{"formula": "Ca8Au2Zn", "sg": "Cm", "xc": "ML-r2SCAN meta-GGA", "rms Fermi velocity ⟨v_F²⟩^(1/2) [×10⁵ m/s]": 3.05}
{"formula": "Y4Mg3Ag2", "sg": "C2/m", "xc": "ML-r2SCAN meta-GGA", "rms Fermi velocity ⟨v_F²⟩^(1/2) [×10⁵ m/s]": 2.88}
{"formula": "Ca2LaMg33", "sg": "P-3m1", "xc": "ML-r2SCAN meta-GGA", "rms Fermi velocity ⟨v_F²⟩^(1/2) [×10⁵ m/s]": 4.94}
{"formula": "YPd3Zn2", "sg": "P6_3/mmc", "xc": "ML-r2SCAN meta-GGA", "rms Fermi velocity ⟨v_F²⟩^(1/2) [×10⁵ m/s]": 6.28}
{"formula": "SrPdSb", "sg": "C2/m", "xc": "ML-r2SCAN+rVV10", "rms Fermi velocity ⟨v_F²⟩^(1/2) [×10⁵ m/s]": 5.21}
{"formula": "Ru6InGa5", "sg": "P63mc", "xc": "ML-r2SCAN meta-GGA", "rms Fermi velocity ⟨v_F²⟩^(1/2) [×10⁵ m/s]": 4.49}
{"formula": "LaPd5Bi2", "sg": "Immm", "xc": "ML-r2SCAN meta-GGA", "rms Fermi velocity ⟨v_F²⟩^(1/2) [×10⁵ m/s]": 4.55}
{"formula": "BaPdAgSb2", "sg": "I-4m2", "xc": "ML-r2SCAN+rVV10", "rms Fermi velocity ⟨v_F²⟩^(1/2) [×10⁵ m/s]": 7.65}
{"formula": "Sc5YAg4", "sg": "P4/mmm", "xc": "ML-r2SCAN meta-GGA", "rms Fermi velocity ⟨v_F²⟩^(1/2) [×10⁵ m/s]": 3.80}
{"formula": "Sr2RuCuGa6", "sg": "R-3m", "xc": "ML-r2SCAN meta-GGA", "rms Fermi velocity ⟨v_F²⟩^(1/2) [×10⁵ m/s]": 3.76}
{"formula": "Sr6Mn6InSi2Ir4", "sg": "P-4m2", "xc": "ML-r2SCAN meta-GGA", "rms Fermi velocity ⟨v_F²⟩^(1/2) [×10⁵ m/s]": 2.57}
{"formula": "Cu5Ir4Pt", "sg": "P4/mmm", "xc": "ML-r2SCAN meta-GGA", "rms Fermi velocity ⟨v_F²⟩^(1/2) [×10⁵ m/s]": 4.36}
{"formula": "Zr3AuC", "sg": "Imm2", "xc": "ML-r2SCAN meta-GGA", "rms Fermi velocity ⟨v_F²⟩^(1/2) [×10⁵ m/s]": 2.93}
{"formula": "Sr3In3Ga", "sg": "C2/m", "xc": "ML-r2SCAN meta-GGA", "rms Fermi velocity ⟨v_F²⟩^(1/2) [×10⁵ m/s]": 4.35}
{"formula": "Tb3CoB7", "sg": "Cmcm", "xc": "ML-r2SCAN meta-GGA", "rms Fermi velocity ⟨v_F²⟩^(1/2) [×10⁵ m/s]": 2.60}
{"formula": "Mg6PPd3Au2", "sg": "P31m", "xc": "ML-r2SCAN meta-GGA", "rms Fermi velocity ⟨v_F²⟩^(1/2) [×10⁵ m/s]": 7.38}